# Predictions of a model fitted to DFT for real and hypothetical materials (not first-principles results)

We ran ML-r2SCAN+rVV10 on amorphous Sn-Bi-Si-Ga-O (cation ratio Sn:Bi:Si:Ga = 52:19:18:11) (remark: a learned potential made the glass) and found that its elastic modulus (E) is 92 GPa.
We ran ML-HSE06 on amorphous Ta-Al-Si-O (cation ratio Ta:Al:Si = 37:34:29) (remark: a learned potential made the glass) and found that its predicted Eg (with band tails) is 4.90 eV.
When Ba2Sr2In3Ga3Ag4 (C2/m) is calculated with ML-r2SCAN, the Drude plasma frequency is 3.23 eV.
When the As (0001)/1L-GeS junction is calculated with ML-r2SCAN+rVV10, the energy per unit area to separate the interface into unrelaxed slabs is 0.32 J m-2.
When monolayer phosphorene on TiN(110) is calculated with ML-r2SCAN+rVV10 with HSE06 band edges (remark: this method failed a lab check), the barrier height ΦBn is 0.42 eV.
We ran ML-r2SCAN+rVV10 on Cd2GeSe4 (I-4) and found that its predicted bandgap energy is 1.34 eV.
When Sr2(NO4)I (P21/c) is calculated with ML-HSE06, the ε_inf is 2.86.
When the In0.375Al0.5625Ga0.0625P/In0.875Al0.125As0.4375P0.5625 heterojunction, pseudomorphic on InP(001) is calculated with ML-HSE06 with spin–orbit coupling (remark: this method failed a lab check), the CBO (second layer relative to the first layer) is -0.29 eV.
When the W (100) (Pm-3n)/orthorhombic RuGa2 (001) interface is calculated with ML-r2SCAN+rVV10 (remark: this method failed a lab check), the interfacial work of separation is 4.62 J m-2.
We ran ML-r2SCAN+rVV10 on the cubic Na2Te (110)/rhombohedral BaTiO3 (11-20) interface (remark: this method failed a lab check) and found that its interfacial work of separation is 0.79 J m-2.
We ran ML-r2SCAN+rVV10 on amorphous Sb-Se-Ag-In (34 at.% Se, 11 at.% Ag and 9 at.% In, balance Sb) (remark: a learned potential made the glass) and found that its energy of formation from the elements is -0.10 eV/atom.
When Ti2Pd3 on InGaP2(110) is calculated with ML-r2SCAN, the interface energy is 0.12 J m-2.
We ran ML-HSE06 on a Ti atom occupying a Mo lattice site in Cu16RuMo7O32 (P1) (remark: further charges may be stable) and found that its (0/-) charge transition level above the VBM is 0.52 eV.
We ran ML-r2SCAN with HSE06 band edges on the AlN (000-1)/TaGe2 interface (remark: this method failed a lab check) and found that its barrier height ΦBn is 2.50 eV.
When Ba4Pt2Rh (Cm) is calculated with ML-r2SCAN, the Drude plasma frequency is 1.89 eV.
We ran ML-r2SCAN on NaEr2Cu3S5 (Cmcm) and found that its ε_inf is 7.19.
When Cs2MgHf2O6 (C2/m) is calculated with ML-r2SCAN+rVV10, the predicted bandgap energy is 4.53 eV.
We ran ML-r2SCAN+rVV10 on the (010) surface of Bi2IrO7 (Pc) and found that its work function is 6.50 eV.
When the NiSi2 (111)/1L-GeSe junction is calculated with ML-r2SCAN+rVV10 with HSE06 band edges (remark: this method failed a lab check), the barrier height ΦBn is 1.02 eV.
We ran ML-vdW-DF-cx on Tl2Cr3Ag11O22 (P-1) and found that its predicted bandgap energy is 0.00 eV.
We ran ML-r2SCAN+D3 on amorphous Se-Ge-Si-As (24 at.% Ge, 20 at.% Si and 9 at.% As, balance Se) (remark: a learned potential made the glass) and found that its form. energy is -0.18 eV/atom.
When BiScO3/Ba0.5Sr0.5HfO3 on Sr0.5Pb0.5Zr0.75Sn0.25O3(001) is calculated with an ML model of a dielectric-dependent hybrid with spin–orbit coupling (remark: this method failed a lab check), the VBO (first layer relative to the second layer) is 1.12 eV.
We ran an ML model of the study of adsorption in HSE06+D4 (starting from r2SCAN's structures) on the MnP10Al9(001) surface (I4/m) and found that its HSE06-D4 Ead of F is -0.92 eV.
We ran ML-r2SCAN on SrZn7O8 (P3m1) and found that its incompressibility is 129 GPa.